Estimated by a model fitted to DFT

When the cubic NbRh$_{3}$(100)/orthorhombic Bi$_{2}$Al$_{4}$O$_{9}$(001) interface is calculated with surrogate r²SCAN+rVV10 (remark: this method failed a lab check: work of separation), the interfacial work of separation is 1.8 J/m².

We ran surrogate r²SCAN+rVV10 on the cubic GaAs(111)B/orthorhombic SrSi$_{6}$N$_{8}$(010) interface and found that its interfacial work of separation is 0.9 J/m².

We ran surrogate r²SCAN+rVV10 on the hexagonal Ru$_{2}$B$_{3}$(10$\bar{1}$0)/cubic CsBr(110) interface (remark: this method failed a lab check: work of separation) and found that its interfacial work of separation is 0.6 J/m².

When the hexagonal Co(0001)/trigonal MgAl$_{2}$C$_{2}$(10$\bar{1}$1) interface is calculated with surrogate r²SCAN+rVV10 (remark: this method failed a lab check: work of separation), the interfacial work of separation is 1.6 J/m².